Rough figures, taken from calculations and perturbed at random

ferroelectric orthorhombic HfO2, complex of the N-on-O substitution and F on the O sublattice at nearest-neighbour separation by approximate HSE06 -> binding energy for F_O(+1) + N_O(0) → F_O–N_O(+1) 0 eV